# Neural-network predictions for possibly hypothetical materials (not calculations)

We ran ML-r2SCAN on rhombohedral Zn5FeF12 (R32, No. 155) and found that its magnetic moment is 0.195 μB per atom.

We ran ML-r2SCAN on orthorhombic CsZr28Se30 (Pmm2, No. 25) and found that its interband ε2 (1.5 eV) is 16.7.